Estimates, from a fitted model

ML-estimated thermal conductivity [W m⁻¹ K⁻¹]
Br4 K1 Rb3: 1.8
F1 Mn1 Sb1 Se3 Sr1 (P4/nmm, No. 129): 0.8
Fe2 La1 O6 Tl1 (Pm-3m, No. 221): 3.4
Bi7.2Sb0.8Te9: 0.76
F4 H18 O2 P2 Si1 Sr6: 1.2
Na2 Se5 Si2: 1.1
Al1 Rb1 S2: 1.7
In2 K2 Li1 P3: 2.7
Cl5 Pb2 Rb1: 0.47
Ag4 O5 Te1 (I4/m, No. 87): 1.3
Cl2 In1 O7 S1 Yb3: 2.9
MnI0.7C5Br0.3O5: 3.0
Ga1 Sb4 Te8 Tl1: 0.53
K1 La1 O6 Sn2 (R-3c, No. 167): 4.3
Ag1 Na1 Te1: 0.61
Ta2PbO6: 2.3
In2 Zn1: 90
Ba4Er0.4Ho0.6B3O10: 1.5
Cd5P3O12F: 1.9
Ca5Al2P6: 2.4
Bi4 Cu2 Er7 Te5: 1.2
Ba2 Se2 Si1 Te2: 0.75
Mg2Ge0.38Si0.62: 4.0
Nd0.03Yb0.97VO4: 4.1
Cd1 Dy2 Te4: 1.2
Zn1.92Ti1.04Se1.6O2.4: 2.0
NaErF4: 4.2
As2 Ge1 Mg1: 8
F2 Te3: 1.2
Al1 Co1 O5 P1: 3.4
CuAsO3: 3.4
F6 In4 O9 Zr3: 3.7